ML-r2SCAN+rVV10 on a learned potential's paths gives interstitial F diffusion in C5H11F3N2 in P-1 (ion charge: -1, path: the easiest) a migration barrier of 0.31 eV.